Estimates, from a fitted model

Columns: ML-estimated transverse sound velocity v_T [km/s]; ML-estimated formation enthalpy [eV/atom]; ML-estimated bulk modulus [gigapascals]; ML-estimated Debye temperature Θ_D [kelvin]; ML-estimated melting point [kelvins]
Ni₄Sb₃.₃₂Sn₈.₆₈: 2.21 -0.23 80 250 910
hexagonal MgSr₂Sb₂ (#194): 2.22 -1.03 34 230 1400
Ti₃GeSe₂: 3.19 -1.05 120 400 1900